Estimates for ideal, clean interfaces

- CuPN₂(110)/CuInTe₂(103) interface: ML-r2SCAN+rVV10 separation work 0.78 J m-2
- Ca(111) on a scheelite-structured BaWO₄(101) substrate: ML-r2SCAN+rVV10 (remark: this method failed a lab check: a work of adhesion's change between two substrates) ideal work of separation (W_sep) 0.77 J m-2
- C2 Ni5Ge3(100) on P-6m2 NbN(10-10): ML-r2SCAN+rVV10 separation work 2.45 J m-2
- V(100)/ThRh₃(111) interface: ML-r2SCAN+rVV10 separation work 4.32 J m-2
- ZrTe₃(001)/VB₂(10-11) interface: ML-r2SCAN+rVV10 separation work 0.96 J m-2
- Re(10-11)/ScGe₂(010) interface: ML-r2SCAN+rVV10 separation work 4.65 J m-2
- BaO₂H₂(001)/BiI₃(0001) interface: ML-r2SCAN+rVV10 separation work 0.26 J m-2
- BaTe₂(112)/CdTe(100) interface: ML-r2SCAN+rVV10 separation work 0.55 J m-2
- KNdTe₂(10-14)/trigonal La₂O₃(0001) interface: ML-r2SCAN+rVV10 separation work 0.77 J m-2
- I4/mmm In(101) on R-3m SrCN2(11-20): ML-r2SCAN+rVV10 (remark: this method failed a lab check: work of separation) separation work 0.55 J m-2
- Ni₃C(11-23)/TbHg(110) interface: ML-r2SCAN+rVV10 separation work 3.39 J m-2
- SrPd₂(100)/ZnSiAs₂(100) interface: ML-r2SCAN+rVV10 (remark: this method failed a lab check: work of separation) separation work 1.81 J m-2
- ScSi(010)/TmNiSb(110) interface: ML-r2SCAN+rVV10 (remark: this method failed a lab check: work of separation) separation work 2.16 J m-2
- Fe₄N(111)/PrMg₂(111) interface: ML-r2SCAN+rVV10 separation work 2.82 J m-2
- DyH₂(111)/SrGeTeO₆(0001) interface: ML-r2SCAN+rVV10 (remark: this method failed a lab check: work of separation) separation work 0.92 J m-2
- Y₃Ge₅(010)/MoGe₂(100) interface: ML-r2SCAN+rVV10 separation work 2.13 J m-2
- Mo₂N(101)/Co₂MnGa(100) interface: ML-r2SCAN+rVV10 separation work 5.12 J m-2
- LaPt₂(110)/YP(100) interface: ML-r2SCAN+rVV10 separation work 2.11 J m-2
- Pb(001) on a Ti-ended 211 MAX-structured Ti₂GaC(0001) substrate: ML-r2SCAN+rVV10 (remark: this method has passed no lab check, and failed one on pairs that react) ideal work of separation (W_sep) 2.59 J m-2
- ThNi₂(10-10)/HgIn(10-14) interface: ML-r2SCAN+rVV10 separation work 3.22 J m-2
- I4/m Zr5Te4(100) on P6/mmm VB2(10-11): ML-r2SCAN+rVV10 separation work 1.38 J m-2
- TbHg(100)/Rb₂O(100) interface: ML-r2SCAN+rVV10 (remark: this method failed a lab check: work of separation) separation work 0.95 J m-2
- Pm-3m Ti3InN(100) on P6/mmm YGa2(10-11): ML-r2SCAN+rVV10 separation work 2.42 J m-2
- Ga(010) on a scheelite-structured CaMoO₄(112) substrate: ML-r2SCAN+rVV10 (remark: this method failed a lab check: a work of adhesion's change between two substrates) ideal work of separation (W_sep) 0.62 J m-2